The numbers that follow are not calculations or measurements: all are machine-learned estimates of what the specified method would give. Some random noise has been added.

For the nearest-neighbour configuration of Bi on the N sublattice and the B monovacancy in bulk hexagonal BN, we find the ML-predicted HSE06 association energy (energy released on pairing, with all species neutral) to be about 8.2 eV.
The entry for the ZrSi2 (C49)/SiGe(001) heterointerface hosting an extra O atom between lattice sites (remark: an idealized interface) records the ML-predicted r2SCAN best-site segregation energy (interface minus semiconductor interior) as -0.73 eV.
Based on ML-predicted r2SCAN, the interface segregation energy for the H interstitial at the SiGe(001) face beneath a layer of NbGa3 (remark: an idealized interface) is estimated at -1.2 eV.
For the CuZn(110)/Ni2Si(210) (Co2Si structure) interface with 9.7e14 atoms/cm² of O (remark: not checked against measurements), the ML-predicted r2SCAN relaxed film-substrate work of separation is 1.7 J/m2.
